Estimated by a model fitted to DFT

SiC, Mo substituting Si and migrating via a Si vacancy in the -1 charge state, 4H
functional: ML-predicted HSE06
migration barrier: 4.41 eV

monoclinic HfO2, interstitial F next to interstitial N
functional: ML-predicted HSE06
stabilization energy of the pair in F_i(0) + N_i(+3) → F_i–N_i(+3): 0.87 eV